Compound	Space group	Theory	Result
Ag$_3$AsS$_4$	Pmn2$_1$, orthorhombic	ML-DFT-r2SCAN	m$_h$ 1.2 mₑ
ScLi$_2$RbF$_6$	P2$_1$/c, monoclinic	ML-DFT-r2SCAN	m$_h$ 21 mₑ
CsNH$_2$SeO$_3$	Pnma, orthorhombic	ML-DFT-r2SCAN	m$_h$ 15 mₑ
IrAlMgS$_4$	Imma, orthorhombic	ML-r²SCAN+rVV10	m$_h$ 1.2 mₑ
SbOF$_3$	P2$_1$/m, monoclinic	ML-r²SCAN+rVV10	m$_h$ 6 mₑ
VKAs$_2$S$_7$	P312, trigonal	ML-r²SCAN+U	m$_h$ 4 mₑ
Cu$_2$K$_3$Cl$_9$	P-3m1, trigonal	ML-DFT-r2SCAN	m$_h$ 1.6 mₑ
MgSc2Ga2O7	P63mc	ML-DFT-r2SCAN	m$_h$ 3 mₑ
Ge$_{20}$H$_{18}$N$_2$O$_6$	P-1, triclinic	ML-r²SCAN+rVV10	m$_h$ 1.3 mₑ
SmY3Bi4S12	Pmm2	ML-r²SCAN+rVV10, without spin-orbit coupling, averaged at 300 K, over all directions	mean hole effective mass m$_h$* 0.8 mₑ
Ti$_4$Hf$_2$GaBiO$_{16}$	P2, monoclinic	ML-r²SCAN+rVV10	m$_h$ 4 mₑ
C$_{18}$H$_{18}$O$_5$	C2, monoclinic	ML-r²SCAN+rVV10	m$_h$ 11 mₑ
MoEuO$_5$	P2$_1$/c, monoclinic	ML-DFT-r2SCAN	m$_h$ 14 mₑ
Mo$_2$CuFe$_3$MnSc$_4$O$_{19}$	P2$_1$/m, monoclinic	ML-r²SCAN+U	m$_h$ 9 mₑ
BaAgYSe3	P21/m	ML-r²SCAN+rVV10	m$_h$ 0.8 mₑ
C$_{13}$H$_{12}$Cl$_2$O$_6$Zn	P-1, triclinic	ML-r²SCAN+rVV10	m$_h$ 8 mₑ
Ca$_2$LiI$_2$Cl$_2$F	P-1, triclinic	ML-r²SCAN+rVV10	m$_h$ 2.2 mₑ
Mg$_2$BO$_3$F	Pnma, orthorhombic	ML-r²SCAN+U	m$_h$ 4 mₑ
MoBe$_2$TlF$_8$	Cmm2, orthorhombic	ML-r²SCAN+rVV10	m$_h$ 19 mₑ
CuGaF6	I4/mmm	ML-DFT-r2SCAN	m$_h$ 4 mₑ
Sn$_2$HfLiCs$_2$O$_6$	C2/m, monoclinic	ML-r²SCAN+U	m$_h$ 1.6 mₑ
PtZn$_2$O$_4$	P4$_1$22, tetragonal	ML-DFT-r2SCAN	m$_h$ 3 mₑ
Mo$_2$BaO$_7$	C2/c, monoclinic	ML-DFT-r2SCAN	m$_h$ 9 mₑ
Al6HgAu2S17	I4/m	ML-r²SCAN+rVV10	m$_h$ 1.7 mₑ